Source of all values: a machine-learned model estimating the named method's output, not calculations or measurements. Some random noise has been added.

In the case of ScPO4(100) (zircon structure) coated with Co(0001), with 1/3 ML of O at the boundary (remark: this method failed a lab check: a work of adhesion's change between two substrates), the work of separation from ML-predicted r2SCAN+rVV10 is about 0.5 J/m2.
Method: ML-predicted r2SCAN; property: interfacial work of separation (both surfaces relaxed, impurity retained by the one that binds it more strongly); structure: an interface holding 6.0 atoms/nm² of Cl between Ag(001) and B-type pentoxide-type Nb2O5(111) (remark: not checked against measurements); value: 0.0 J/m2.
Within the ML-predicted r2SCAN approximation, the work of separation for the interface between TiAl(101) and CaZrO3(001) (orthorhombic perovskite structure) containing 9.8 atoms of C per square nanometre (remark: not checked against measurements) takes the value 1.14 J/m2.
In this work, the relaxed separation work for the Sc(0001)/In2O3(110) (bixbyite structure) junction incorporating 8.3e14 Cl atoms per square centimetre (remark: this method failed a lab check: a work of adhesion's change between two substrates) at the ML-predicted r2SCAN+rVV10 level is 4.3 J/m².
Based on ML-predicted r2SCAN, the relaxed interfacial work of separation for a film of Pd(111) on PdCoO2(01-12) (delafossite structure) with Al at 0.88 monolayer coverage at the interface (remark: not checked against measurements) is estimated at 2.7 J/m².
For a layer of CuAu(101) on a substrate of NaF(001) (rock salt structure) with H at a coverage of 0.60 ML sandwiched between them (remark: not checked against measurements), the relaxed work of separation (impurity left on the energetically preferred surface) expected from ML-predicted r2SCAN is 0.0 J/m².
With ML-predicted r2SCAN+rVV10, the work of separation after relaxation for Ca(111) on ScB2(10-11) (aluminium diboride structure) with 3.2 atoms of Si per square nanometre between them (remark: this method has passed no lab check, and failed one on pairs that react) is about 1.85 J/m².
For anti-CdI2-type Nb2C(01-12) coated with Au(001), with Al at 11.3 atoms per nm² at the boundary (remark: this method has passed no lab check, and failed one on pairs that react), the relaxed separation work (lower of the values for leaving the impurity on the film or on the substrate) at the ML-predicted r2SCAN+rVV10 level of theory is about 3.69 J/m2.
Note that the ML-predicted r2SCAN work of separation (relaxed separated slabs minus the joined interface, per unit area, with the impurity on its preferred side) for the TiN(001)/CaF2(110) (fluorite structure) boundary decorated with 4.8 atoms of N per square nanometre (remark: not checked against measurements) is 0.41 J/m².
System: the Pt(111)/tetragonal zirconia-type ZrO2(001) interface after the addition of H at 10.3 atoms per nm² (remark: this method failed a lab check: a work of adhesion's change between two substrates); functional: ML-predicted r2SCAN+rVV10; interfacial work of separation (both surfaces relaxed, impurity retained by the one that binds it more strongly): about 0.5 J/m².
For W(110) deposited over a sheet density of 7.1e14 H atoms per cm² on IrO2(100) (rutile structure) (remark: not checked against measurements), the ML-predicted r2SCAN relaxed adhesion energy (work per area to split the interface, minimized over which surface keeps the impurity) is 2.88 J/m².
For Pt(001) in contact with RuO2(101) (rutile structure) across an interface containing F at an areal density of 8.2 nm^-2 (remark: not checked against measurements), the ML-predicted r2SCAN interfacial work of separation (both surfaces relaxed, impurity retained by the one that binds it more strongly) is 1.1 J/m².
Checked the ML-predicted r2SCAN relaxed work of separation (impurity left on the energetically preferred surface) for the Sn(100)/CaF2(111) (fluorite structure) interface after the addition of an amount of Al equivalent to 0.75 ML (remark: not checked against measurements) and got about 0.5 J/m².
Estimated relaxed adhesion energy (work per area to split the interface, minimized over which surface keeps the impurity) for In(101) on Al-ended LiAlO2(101) (γ-LiAlO2 structure) with O at 9.6 atoms per nm² where the two meet (remark: not checked against measurements) (ML-predicted r2SCAN): about 2.3 J/m2.
The short answer is that the ML-predicted r2SCAN film-substrate work of separation (including relaxation, with the impurity remaining on the surface where it is more stable) for the interface between Cr(110) and rock salt-type VC(001) containing 1.2e15 C atoms per square centimetre (remark: not checked against measurements) is 1.9 J/m².
